ML estimates for possibly hypothetical materials (not first-principles results)

formula, symmetry, case, method, remark, result
CaN₆, "Fddd, #70", oxygen substitutional on nitrogen (ON), ML-r2SCAN with HSE06 band edges, further charges may be stable, transition level ε(0/+1) measured from the VBM 1.84 eV
NbGaO₄, "Pnc2, #30", -, ML-DFT (r2SCAN), -, εs 24.3
La7YAl8O24, Pm-3m, -, ML-DFT (r2SCAN), -, r2SCAN electronic dielectric constant 4.34
Pr₄B₄S₁₁F₂, "P1̄, #2", -, ML-DFT (r2SCAN), 4f levels left out, estimated Eg 2.59 eV
a-Si₀.₅₆Sn₀.₃₇La₀.₀₇O₁.₉₆, -, -, ML-DFT (r2SCAN), a learned potential made the glass, estimated electronic gap counting tail states 3.47 eV
monolayer h-BN on Re(0001), -, -, ML-r2SCAN+rVV10, -, unrelaxed interfacial cleavage energy 0.89 J/m^2
Bi2MnSnS6, Pc, temperature: 300, ML-r2SCAN+rVV10, -, "Tr(κL)/3 of the isotopically pure material at room temperature (BTE, r2SCAN functional) 1.02 W/mK"
ZrCuSr₂S₅(011), "Cmc2₁, #36", -, ML-RPBE, -, DFT (RPBE) adsorption energy for C* 3.66 eV
Ag₂RaO₂, "I4₁/amd, #141", oxygen vacancy (VO), ML-hybrid DFT (HSE06), further charges may be stable, transition level ε(0/+1) measured from the VBM 1.00 eV
Cd₂O₄Se, "P2₁3, #198", -, ML-DFT (r2SCAN), -, effective hole mass 7.3 m_e
Cu₁₅Fe₂TaLa₇LiO₃₆, "R3m, #160", -, ML-r2SCAN+U, -, ΔHf -1.82 eV atom⁻¹
V₃Pd contact on SiGe(100), -, -, ML-DFT (r2SCAN), -, interfacial energy σ 0.32 J/m^2
BeMg₂O₃, "Pnma, #62", -, ML-DFT (r2SCAN), -, shear modulus G 117 GPa
ZnPdPt₂P₂(001), "Pmn2₁, #31", -, ML-DFT (r2SCAN), -, specific surface energy 1.03 J/m^2
BaN in contact with amorphous ZrO₂, -, -, ML-DFT (r2SCAN), a learned potential made the glass; this method failed a lab check, gate electrode EWF 3.59 eV
K2CuTlSe4, I-4, (100) surface, ML-DFT (r2SCAN), -, specific surface energy 0.20 J/m^2
β-Lu0.75Ga1.25O3/β-Al0.75In0.5Ga0.75O3 on β-In0.25Ga1.75O3(−201), -, -, an ML model of a dielectric-dependent hybrid + spin-orbit coupling, this method failed a lab check, Ev(β-Lu₀.₇₅Ga₁.₂₅O₃) - Ev(β-Al₀.₇₅In₀.₅Ga₀.₇₅O₃) 0.04 eV
amorphous silicon barium oxynitride (Si₀.₆₉Ba₀.₃₁O₀.₅₀₅N₀.₇₉), -, -, ML-r2SCAN+rVV10, a learned potential made the glass, modulus of elasticity 92 GPa
PmP2O6Br, P21, "P migration by the vacancy mechanism, charge: 3, path: the easiest", ML-HSE06 on a learned potential's paths, -, migration barrier 1.91 eV
"DyH₂(110)/RbTmO₂(101̄4) stack, lattice match 2", -, -, ML-r2SCAN+rVV10 with HSE06 band edges, this method failed a lab check; 4f levels left out, electron barrier height 0.80 eV
Al0.6875Ga0.3125As0.875Sb0.125/In0.875Al0.125P on In0.9375Ga0.0625P(001), -, -, ML-HSE06 + spin-orbit coupling, this method failed a lab check, Ec(In₀.₈₇₅Al₀.₁₂₅P) - Ec(Al₀.₆₈₇₅Ga₀.₃₁₂₅As₀.₈₇₅Sb₀.₁₂₅) -0.32 eV
GaSb with an amorphous Y₀.₉Nb₀.₁O₁.₆ overlayer, -, -, ML-r2SCAN with hybrid band edges, a learned potential made the glass; this method failed a lab check, Ec(Y₀.₉Nb₀.₁O₁.₆) - Ec(GaSb) 1.97 eV
C₄H₁₂BrN, "P4/nmm, #129", oxygen substitutional on nitrogen (ON), ML-hybrid DFT (HSE06), further charges may be stable, transition level ε(0/+1) measured from the VBM 3.03 eV
Al₂HgTe₄, "P4̄2m, #111", -, ML-r2SCAN+rVV10, -, bulk elastic modulus 35.1 GPa